At the ML model of the study of a defect (r2SCAN, against HSE06's band edges) level, an As-on-Se substitution (As_Se) in Bi4 O4 Se3 in Amm2 (remark: further charges may be stable) shows an E_f(defect) at E_F = (E_V + E_C)/2 for the most favorable chemical potentials of 2.64 eV.

According to ML-r2SCAN with HSE06 band edges, V on Nb's site in CaNb2O6 in P-31m (in the growth that favours it most) (remark: further charges may be stable) has a formation energy ΔE_f with the Fermi level at the center of the bandgap of 0.37 eV.

At the ML model of the study of a defect (r2SCAN, against HSE06's band edges, with one trapped carrier's self-interaction removed) level, interstitial Co in Cd3HgS4 in P-43m (remark: further charges may be stable) shows an E_f(defect) at E_F = (E_V + E_C)/2 for the most favorable chemical potentials of 1.03 eV.

According to an ML model of the study of a defect (r2SCAN, against HSE06's band edges), a Na interstitial (Na_i) in Ge1 Si3 in P-4m2 (remark: further charges may be stable) has an E_f(defect) at E_F = (E_V + E_C)/2 for the most favorable chemical potentials of 1.59 eV.

According to ML-r2SCAN+rVV10 with HSE06 band edges, Se vacancy in Cs3PaSe4 in Cmmm (in the growth that favours it most) (remark: further charges may be stable) has a formation energy ΔE_f with the Fermi level at the center of the bandgap of 0.18 eV.

At the ML-r2SCAN with HSE06 band edges level, a Co-on-Nb substitution (Co_Nb) in K1 Na1 Nb2 O6 in Pm (under the most favorable growth conditions for the defect) (remark: further charges may be stable) shows a formation energy ΔE_f with the Fermi level at the center of the bandgap of 1.25 eV.

According to ML-r2SCAN+rVV10 with HSE06 band edges, a Te-on-S substitution (Te_S) in S2 Sn1 in P63mc (under the most favorable growth conditions for the defect) (remark: further charges may be stable) has a formation energy ΔE_f with the Fermi level at the center of the bandgap of 0.57 eV.

According to ML-r2SCAN with HSE06 band edges, Nd on Sr's site in Sr3Ga2O6 in I4/mmm (in the growth that favours it most) (remark: further charges may be stable) has a formation energy ΔE_f with the Fermi level at the center of the bandgap of -1.24 eV.